A fitted model's guesses for possibly hypothetical materials (not calculations).

When germanium on the nitrogen site in SnZn3Ge2N6 (space group P1) is calculated with ML-DD-RSH-CAM (remark: further charges may be stable), the (+/0) defect level above the top of the valence band is 1.39 eV.
We ran ML-r2SCAN meta-GGA on Pb2YSbO6 (space group C2/m) and found that its average electron effective mass is 0.38 mₑ.
We ran ML-r2SCAN and HSE06 on beryllium silicon nitride (space group P-42c) and found that its static dielectric constant κ is 8.0.
When glassy K45Te55 is calculated with ML-r2SCAN meta-GGA (remark: a learned potential made the glass), the low-frequency dielectric constant is 16.6.
We ran ML-r2SCAN meta-GGA on InTbF4 (010) (space group Pmc2_1) (remark: 4f levels left out) and found that its VBM depth below vacuum is 5.28 eV.
When AuAl2/Si(100) is calculated with ML-r2SCAN with HSE06 band edges (remark: this method failed a lab check), the n-type Schottky barrier is 0.68 eV.
When a dysprosium-for-silver substitution in NbAg3Se2S2 (space group Cmm2) is calculated with ML-HSE06 hybrid DFT (remark: further charges may be stable; 4f levels left out), the (+/0) defect level above the top of the valence band is 1.15 eV.
When β-AlIn0.5Ga0.5O3/β-Al1.5Ga0.5O3 on β-Al0.25In0.25Ga1.5O3(−201) is calculated with an ML model of a dielectric-dependent hybrid+SOC (remark: this method failed a lab check), the conduction band offset (β-Al1.5Ga0.5O3 relative to β-AlIn0.5Ga0.5O3) is 0.80 eV.
We ran ML-GW (G0W0 from r2SCAN) on CdGeAsP (space group Cc) and found that its predicted bandgap energy is 1.06 eV.
When glassy Al0.91B0.09OxNy (N/(N+O) = 0.4) is calculated with ML-r2SCAN+rVV10 (remark: a learned potential made the glass), the per-atom formation energy is -2.36 eV atom⁻¹.
We ran ML-r2SCAN meta-GGA on In4CdCaSe4S4 (space group F-43m) and found that its high-frequency dielectric constant ε∞ (r2SCAN) is 6.73.
We ran ML-r2SCAN meta-GGA on Hf4O (space group R-3) and found that its predicted bandgap energy is 0.00 eV.
When Al4Li2Na2B2O11 (space group P1) is calculated with ML-r2SCAN meta-GGA, the hole effective mass is 10.1 mₑ.
We ran ML-r2SCAN meta-GGA on Y8TaSb3O22 (space group I4/mmm) and found that its incompressibility is 173 GPa.
We ran ML-r2SCAN+rVV10 on Cu2Li4SbAsS8 (space group P1) (for T = 300 K) and found that its lattice contribution to thermal conductivity in the isotopically pure limit is 2.76 W/(m·K).
We ran ML-r2SCAN meta-GGA on Nd2MgPt2 (space group P4/mbm) and found that its resistivity ρ at 300 K is 46.1 μΩ cm.
When TaIr3 on GaAs(110) is calculated with ML-r2SCAN with HSE06 band edges (remark: this method failed a lab check), the n-type Schottky barrier is 0.50 eV.
When Au4Cu2Ca (space group I4/mmm) is calculated with ML-r2SCAN meta-GGA, the plasma energy is 5.39 eV.
When glassy Ge7P53Te40 is calculated with ML-r2SCAN meta-GGA (remark: a learned potential made the glass), the low-frequency dielectric constant is 23.4.
We ran ML-r2SCAN meta-GGA on the neutral oxygen vacancy in ordered CaHf0.5Zr0.5O3 (space group R3) (O-rich growth conditions) and found that its defect formation enthalpy ΔHf is 7.16 eV.
When Cmcm BaPd(010) on P-4m2 InGaAs2(112) [zincblende (110)] is calculated with ML-r2SCAN+rVV10 (remark: this method failed a lab check), the work per unit area to separate the interface into two free surfaces is 1.05 J/m².
We ran ML-r2SCAN meta-GGA on PbAu (10-1) (space group P2_1/m) and found that its work function is 3.98 eV.
We ran ML-r2SCAN meta-GGA on Pb5SrS6 (10-1) (space group C2/m) and found that its VBM depth below vacuum is 4.58 eV.
We ran ML-r2SCAN meta-GGA on a neutral Gd vacancy in GdInO3 (space group Pnma) (Gd-rich) and found that its defect formation enthalpy ΔHf is 13.03 eV.
When a nitrogen-for-sulfur substitution in silicon(IV) sulfide (space group P-3m1) is calculated with an ML model of the study of a defect (r2SCAN+rVV10, against HSE06's band edges, with one trapped carrier's self-interaction removed) (remark: further charges may be stable), the formation energy of the defect with the Fermi level at mid-gap, under growth conditions that favour it is 2.46 eV.
We ran ML-r2SCAN meta-GGA on La4MgSi (space group C2/c) and found that its predicted bandgap energy is 0.00 eV.
When Ru3Ba4KO12 (space group R32) is calculated with ML-r2SCAN meta-GGA, the rigidity modulus is 37.7 GPa.
We ran ML-BEEF-vdW, on RPBE's structures on CuRh (32-1) (space group C2/m) and found that its ΔE_OH* (BEEF-vdW) is 0.07 eV.
We ran ML-r2SCAN meta-GGA on AlMo on amorphous HfSiO4 (remark: a learned potential made the glass; this method failed a lab check) and found that its effective work function is 3.98 eV.
When a titanium-for-aluminum substitution in Al2CuAgTe4 (space group I-42m) is calculated with ML-HSE06 hybrid DFT (remark: further charges may be stable), the (+/0) defect level above the top of the valence band is 0.01 eV.
We ran ML-r2SCAN+D3 on glassy Ge13Se74Te13 (remark: a learned potential made the glass) and found that its ΔE_form is -0.01 eV atom⁻¹.
We ran ML-r2SCAN+rVV10 with HSE06 band edges on a hexagonal C(0001)/cubic CdSe(110) stack (remark: this method failed a lab check) and found that its n-type Schottky barrier is -0.03 eV.